Machine-learning estimates, not calculations

Mo(110) bonded to O-ended delafossite-structured PdCoO2(0001) by ML-r²SCAN+rVV10 (remark: this method has passed no lab check, and failed one on pairs that react) => interfacial work of separation 4.4 J/m²
MoO2(10-1) [P2_1/c] on NiMnSb(111) [F-43m] by ML-r²SCAN+rVV10 => interfacial work of separation 2.2 J/m²
I4/mmm VNi3(001) on Fm-3m YSe(100) by ML-r²SCAN+rVV10 => interfacial work of separation 2.2 J/m²
CuAlO2(10-10) [P6_3/mmc] on BaSnO3(100) [Pm-3m] by ML-r²SCAN+rVV10 => interfacial work of separation 1.3 J/m²